Task: estimate the ML-r2SCAN result for Li4Cr3Ti3V2O16 (P1).
Answer: formation enthalpy -2.74 eV per atom